Estimates, from a fitted model

# ML-estimated band gap [eV]; ML-estimated Debye θ [kelvin]
ZnTbSe3 = 1.70, 230
Co0.25Pd0.75SeO3 = 2.34, 240
Sb3Ge4 = 0.56, 250
tetragonal Cs2CdGeTe4 (I-42m) = 1.38, 120
AsCdCs = 0.54, 170
RuHS (P21/c) = 1.47, 400
FeSrSi2O6 = 3.21, 510
hexagonal MoS0.58Se1.42 (P6_3/mmc) = 1.63, 270
Rb2GeCdSe5 = 2.16, 160
AlEr3S6 = 2.98, 290
SnNa3LiS4 = 2.89, 260
BaTi0.52Zr0.48O3 = 3.27, 510
Au9Al4Rb4Se12 = 2.14, 120
Cu2Na3As5S10 = 1.82, 230
CoTl4Br6 = 2.70, 110
CdSrSiSe4 = 2.91, 210
Na2Cd0.8Mg0.2GeS4 = 2.98, 250
Fe4S3O4 = 1.33, 440
Bi3In2IO7 = 2.55, 240
Cu2ZnSn0.33Si0.67S4 = 2.29, 340
Ga7Sb3As4 = 0.78, 300
CaBa2SO6 = 5.21, 430
hexagonal CdSe0.37S0.63 (P6_3mc) = 2.07, 200
Li3NdNb2O8 = 4.41, 470